Surrogate-model predictions for known or invented materials

Calculations on Zr2Ti3Au2 (#12) with ML-r²SCAN yield a formation energy per atom of -0.33 eV/atom. With ML-r2SCAN+rVV10, we obtain for P3121 IrGe4(0001) on Fm-3m Au(111), fit 2 (remark: this method failed a lab check) an ideal work of separation of 2.14 J/m^2. With ML-r²SCAN, we obtain for the crystalline Ta3WN4/alumina interface (remark: a learned potential made the glass; this method failed a lab check) a gate electrode EWF of 5.01 eV. With ML-r2SCAN+rVV10, we obtain for Al$_{0.48}$B$_{0.28}$Si$_{0.24}$O$_{0.65}$N$_{0.65}$ glass (remark: a learned potential made the glass) a Young modulus of 160 GPa. Calculations on Au on Zn's site in CdZn3Se4 (P-4m2) (in the growth that favours it most) with ML-r2SCAN+rVV10 with HSE06 band edges (remark: further charges may be stable) yield a ΔH_f (E_F = E_VBM + E_g/2) of 0.77 eV. Calculations on a film of β-W (100) on lanthanum zirconate (110) with ML-r2SCAN+rVV10 (remark: this method failed a lab check) yield an ideal work of separation of 1.60 J/m^2. With ML-HSE, we obtain for Ag3Mo2Pb2F20 (P-1) an optical permittivity ε_opt of 3.08. Calculations on C12H8MgI2N2O4 (#14) with ML-r2SCAN+rVV10 yield an electron effective mass m* of 6.3 m₀.